| Formula | Theory | Remark | Static relative permittivity εr |
|---|---|---|---|
| amorphous Sb0.53Te0.19Si0.15S0.13 | ML-r2SCAN | a learned potential made the glass | 28 |
| amorphous Si69Ti17B14 oxynitride with 58% N | ML-r2SCAN | a learned potential made the glass | 9 |
| amorphous Ta64Ti33P3 oxide | ML-r2SCAN | a learned potential made the glass | 21 |
| amorphous Al0.74Mg0.26O1.37 | ML-r2SCAN | a learned potential made the glass | 9 |
| amorphous Si73Sr17Mg10 oxide | ML-r2SCAN | a learned potential made the glass | 6.1 |
| amorphous silicon magnesium oxynitride (Si0.82Mg0.18O0.419N0.934) | ML-r2SCAN | a learned potential made the glass | 8 |
| amorphous Ti53La30Fe17 oxide | ML-r2SCAN | a learned potential made the glass | 25 |
| amorphous Al0.71H0.17N0.12 (2.136 g/cm3) | ML-r2SCAN | a learned potential made the glass | 14 |